In place of calculations or measurements, all entries below give a machine-learned model's estimate of what the named method would yield. Some random noise has been added.

With ML-estimated HSE06, the defect-defect binding energy for an extra O atom on the monolayer paired with one Sc atom in place of a host W atom at nearest-neighbour distance in monolayer WSe2 (remark: all defects neutral) is 1.9 eV.
For reference, the ML-estimated HSE06 association energy (energy released on pairing, with all species neutral) for the 1NN complex of the Ca_Zn substitutional defect with the S_Se substitutional defect in zinc-blende ZnSe is about 0.4 eV.
Within the ML-estimated HSE06 approximation, the binding energy for the Fe-on-B substitution and Li at an interstitial site on neighbouring sites in BN (P63/mmc) (remark: all defects neutral) takes the value 2.14 eV.
The predicted binding energy (separated minus paired, all defects neutral) for the Ga vacancy next to interstitial N in InGaZnO4, using ML-estimated HSE06, is 3.99 eV.
The ML-estimated HSE06 prediction for the binding energy (energy released when two neutral defects form a neutral pair) of the nearest-neighbour pair of an adsorbed Ta atom and Li at a site normally held by W in monolayer WSe2 is about 5.5 eV.
[ML-estimated HSE06] The binding energy (drop in energy from two distant neutral defects to one neutral pair) for an interstitial Ag atom immediately neighbouring interstitial Pd in 3C-SiC is 2.6 eV.
ML-estimated HSE06 defect-pair binding energy (all species neutral, positive for attraction) for an extra Ag atom between lattice sites immediately neighbouring Si occupying one As site in GaAs: 1.2 eV.
The ML-estimated HSE06 prediction for the pair binding energy (neutral charge states, negative if unbound) of the nearest-neighbour pair of the Y_Si substitutional defect and the vanadium interstitial in SiO2 (P3221) is about 7.2 eV.
Note on the Si-on-O substitution and Sb occupying one O site side by side in rutile TiO2: pair dissociation energy (energy needed to split the neutral pair into isolated neutral defects) with ML-estimated HSE06 is about -1.62 eV.
Next is InP with the Cr interstitial sitting right next to an interstitial Zn atom, where ML-estimated HSE06 puts the binding energy (separated minus paired, all defects neutral) at about 0.58 eV.
What does ML-estimated HSE06 give for the pairwise binding energy of anatase TiO2 with H substituting for O sitting right next to Al at an interstitial site (remark: all defects neutral)? 1.5 eV.
In ML-estimated HSE06, the pair binding energy associated with Zr at an interstitial site next to N on the O sublattice in fluorite CeO2 (remark: all defects neutral) is 2.6 eV.
Checked the ML-estimated HSE06 defect-pair binding energy (all species neutral, positive for attraction) for Se on the P sublattice and the Li_i defect on neighbouring sites in InP and got 0.0 eV.
What does ML-estimated HSE06 give for the defect binding energy (pair and separate parts all uncharged, positive means bound) of the V_O defect adjacent to Li substituting for Zr in zircon, ZrSiO4? 7.1 eV.
